Surrogate-model predictions for real and hypothetical materials.

| Compound | Functional | Energy per unit area to separate the interface into unrelaxed slabs [J/m^2] |
|---|---|---|
| monolayer SnS2 on Cu(111) | ML-r2SCAN+rVV10 | 1.96 |
| thallium (0001)/molybdenum disulfide monolayer contact | ML-r2SCAN+rVV10 | 0.50 |
| cobalt (10-10)/bismuth telluride monolayer contact | ML-r2SCAN+rVV10 | 2.18 |
| silver (111)/zirconium nitride chloride monolayer contact | ML-r2SCAN+rVV10 | 0.42 |
| lead (110)/gallium telluride monolayer contact | ML-r2SCAN+rVV10 | 0.32 |
| monolayer BiOCl on TiSe2 | ML-r2SCAN+rVV10 | 0.22 |
| monolayer Sb2Te3 on Mo(110) | ML-r2SCAN+rVV10 | 2.92 |
| titanium nitride (100)/WSi2N4 monolayer contact | ML-r2SCAN+rVV10 | 0.46 |
| vanadium ditelluride/bismuth oxybromide monolayer contact | ML-r2SCAN+rVV10 | 0.23 |
| Ta2Se/zirconium disulfide monolayer contact | ML-r2SCAN+rVV10 | 0.43 |
| zinc (10-10)/α-In2Se3 monolayer (tetrahedral indium down) contact | ML-r2SCAN+rVV10 | 0.31 |
| tantalum disulfide/bismuth oxybromide monolayer contact | ML-r2SCAN+rVV10 | 0.23 |
| cadmium (0001)/antimony telluride monolayer contact | ML-r2SCAN+rVV10 | 0.49 |
| hafnium ditelluride/MoSSe monolayer (Se side down) contact | ML-r2SCAN+rVV10 | 0.26 |
| monolayer BiOCl on 1T-TaSe2 | ML-r2SCAN+rVV10 | 0.23 |
| palladium (110)/bismuth telluride monolayer contact | ML-r2SCAN+rVV10 | 2.61 |